Approximate values from a learned model for real and hypothetical materials.

1. Pnma NiGe(001) on Pbca ZnAs(100): ML-r2SCAN+rVV10 with HSE06 band edges (remark: this method failed a lab check) E$_{c}$ − E$_{F}$ at the interface 0.82 eV
2. cubic YPt$_{3}$(100) contact to cubic SrTiO$_{3}$(100): ML-r2SCAN+rVV10 with HSE06 band edges (remark: this method failed a lab check) E$_{c}$ − E$_{F}$ at the interface 0.28 eV